# Values estimated by a neural network

ML-r²SCAN+rVV10 gives the TiAl3(001) [I4/mmm]/BaHfN2(001) [P4/nmm] interface (remark: this method failed a lab check) a work of separation of 1.32 J/m^2.
ML-r²SCAN+rVV10 predicts that Sr3Ta3Zn5Ni2O2 (space group I4/mmm) has a bulk modulus B of 85 GPa.
ML-r²SCAN predicts that ScAl2Si3Ru2Pt2Rh3 (space group Amm2) has an E_form of -0.94 eV atom⁻¹.
ML-r²SCAN+rVV10 gives Ge32N43Y18H7 glass (mass density 2.748 g cm⁻³) (remark: a learned potential made the glass) a Young's modulus of 162 GPa.